Approximate values: calculated results with some random noise added.

With exchange and correlation described by approximate HSE06, the (-1/-2) CTL above the VBM for Ge on Al's site next to Ti on Al's site in α-Al2O3 (R-3c) is 6.63 eV.
For the Be_Ga–S_O pair in beta-Ga2O3 (#12), the metastable (+2/+1) CTL above the VBM at the approximate HSE06 level of theory is 1.44 eV.
At the approximate r²SCAN level, the activation barrier for 3D migration (upper bound) for O_i migration in wurtzite GaN (#186, q = 0) is about 1.69 eV.
Method: approximate HSE06; property: binding energy of the complex (> 0 is attractive) for Cu_Zn× + Sn_Zn• → (Cu_Zn–Sn_Zn)•; structure: the Cu_Zn–Sn_Zn pair in wurtzite ZnO; value: about 1.08 eV.
Turning to the Mg_Al–H_i pair in theta-Al2O3, the approximate HSE06 binding energy of the complex (> 0 is attractive) for neutral pair from neutral constituents amounts to 6.1 eV.
The approximate HSE06+SOC number for the conduction band offset (second layer relative to the first layer) of the InGaP (93.75% In)/In0.8125Ga0.1875As0.0625P0.9375 heterojunction, coherently strained to (001)-oriented InP is 0.04 eV.
The table lists the approximate HSE06 3D migration energy barrier Em for Zr_i migration in diamond-cubic Ge (#227, q = +2, unpaired electrons: 2) as 1.3 eV.
The table lists the approximate HSE06 3D migration energy barrier Em for As_i migration in zinc-blende ZnTe (#216, q = -1) as 0.6 eV.
The entry for N on O's site next to S on O's site in β-Ga2O3 (C2/m) records the approximate HSE06 metastable (+1/0) CTL below the CBM as 1.09 eV.
For reference, the approximate HSE06 metastable (+3/+2) CTL above the VBM for the S_O–Sn_Ga pair in β-Ga2O3 is about 1.7 eV.
Here the highest TS energy among impurity hops for migration of the S_O–V_O pair in rutile TiO2 (#136, q = +2) is given by approximate HSE06 as 0.62 eV.
Question: For Ca on Ga's site next to Zn on Ga's site in β-Ga2O3 (C2/m), what is the (-1/-2) CTL above the VBM in approximate r²SCAN? Answer: 0.46 eV.
For a system consisting of P_Si at the a-Ti0.50Si0.50/Si contact (plane 4, site 1, 4 Si neighbours, sample 7), the approximate r²SCAN (VASP, relaxed) segregation energy ΔE_seg vs. bulk is about -0.4 eV.
For reference, the approximate HSE06 metastable (+2/+1) CTL above the VBM for the C_P–Mg_In pair in zinc-blende InP (remark: the host may rearrange around C_P–Mg_In(+2)) is 0.1 eV.
The short answer is that the approximate r²SCAN binding energy of the complex (> 0 is attractive) for Nb_Zr• + Sr_Zr× → (Nb_Zr–Sr_Zr)• for the Nb_Zr–Sr_Zr pair in monoclinic ZrO2 (#14) (remark: the host may rearrange around Nb_Zr–Sr_Zr(+1); the host may rearrange around Sr_Zr(0)) is about 0.00 eV.
The table lists the approximate r²SCAN+rVV10 with HSE06 band edges valence band offset (film relative to the substrate) for R-3m RbTmO2(0001) on R-3m TlErS2(0001) (remark: 4f levels left out) as about 1.1 eV.
We consider O in hcp Co at 450 K, for which the approximate r²SCAN minimum segregation energy is -0.6 eV.
The approximate r²SCAN segregation energy from bulk Al0.5Ga0.5As for Se substituting for As at the Al0.5Ga0.5As/GaAs(001) heterointerface (1.56 x 10^14 cm^-2) is about 0.0 eV.
